| crystal | symmetry | system | method | remark | result |
|---|---|---|---|---|---|
| monoclinic Cs6H3Se2I3O | P2_1/m | - | ML-r²SCAN+rVV10 | - | hole effective mass 8 m0 |
| amorphous SiO2/HfO2 with a mixed-oxide dipole layer (50% Cs, 50% In) | - | - | ML-r²SCAN | a learned potential made the glass; this method failed a lab check; the HfO2 is largely crystalline | threshold voltage shift ΔVth -1.26 V |
| hexagonal AlMgY | P6_3/mmc | - | ML-GGA-PBEsol | - | bulk modulus 58 GPa |
| Ge2TeS | R-3m | - | ML-r²SCAN | - | high-frequency dielectric constant ε∞ (r2SCAN) 29 |
| Sr3Y16Mg4Ag | P3m1 | - | ML-r²SCAN | - | shear modulus 20 GPa |
| tetragonal CdMgTe2(1 1 0) surface | I-42d | from the bulk band edges | ML-HSE | - | ionization potential 6.1 eV |
| amorphous Ti39Nb15Ge33As13 | - | - | ML-r²SCAN+rVV10 | a learned potential made the glass | volumetric mass density 6.1 g/cm³ |
| triclinic Sc4Ca2O7(1 1 1) surface | P-1 | - | ML-r²SCAN | - | E_surf 1.0 J m⁻² |
| monoclinic NbTi2S6 | C2/m | - | ML-r²SCAN+rVV10 | - | bulk modulus 41 GPa |
| monoclinic potassium germyl (KGeH3) | P2_1/m | (0 0 1) surface | ML-r²SCAN+rVV10 | - | ionization potential 4.7 eV |
| tetragonal Ag2Y2O2TeSe | P4mm | Mg_Y defect | ML-r²SCAN with HSE06 band edges | further charges may be stable | (0/-) defect level above the top of the valence band 0.0 eV |
| trigonal SnZnCdSb2Te | P3m1 | - | ML-r²SCAN+rVV10 | - | shear modulus 19 GPa |
| Pnma MoO3(100)/R-3 SbI3(0001) interface | - | - | ML-r²SCAN+rVV10 with HSE06 band edges | - | valence band step from SbI3 to MoO3 -2.7 eV |
| hexagonal BeY3BS7(11-20) surface | P6_3 | - | ML-r²SCAN | - | H adsorption energy (r2SCAN) 0.7 eV |
| interface between TiNi2Ga and ZnS(001) | - | - | ML-r²SCAN with HSE06 band edges | this method failed a lab check | n-type Schottky barrier height 1.0 eV |
| monoclinic La6SbAs3P2 | C2/m | - | ML-r²SCAN+rVV10 | - | shear modulus 43 GPa |
| trigonal Mo5H14C5N22O12 | P-3 | V_O^0 defect, O-rich conditions | ML-r²SCAN | - | defect formation enthalpy ΔHf 3.3 eV |
| monoclinic Y8Sr3Ba3O18 | Cm | - | ML-HSE | - | formation energy per atom -3.3 eV atom⁻¹ |
| rhombohedral HgK4As2(01-18) surface | R-3m | from the bulk band edges | ML-HSE | - | ionization potential 3.0 eV |
| amorphous Si0.73Al0.27O0.952N0.609 | - | - | ML-HSE | a learned potential made the glass | predicted bandgap energy with band tails included 4.6 eV |
| I4/mmm Pt2Si(100) deposited on Fm-3m CaO(100) | - | - | ML-r²SCAN+rVV10 with HSE06 band edges | this method failed a lab check | n-type Schottky barrier height 2.8 eV |
| Ca3Ga2As4 | C2/c | Ga on Ca's site | ML-r²SCAN with HSE06 band edges | further charges may be stable | (+/0) defect level above the top of the valence band 0.3 eV |
| trigonal Mg4Bi2O9 | P-3c1 | F_O defect | ML-HSE | further charges may be stable | (0/-) defect level above the top of the valence band 2.6 eV |
| orthorhombic ZnSr2Sb2 | Ibam | Zn vacancy diffusion, ion charge: 2, path: the easiest | ML-HSE06 on a learned potential's paths | - | migration energy ΔEm 1.2 eV |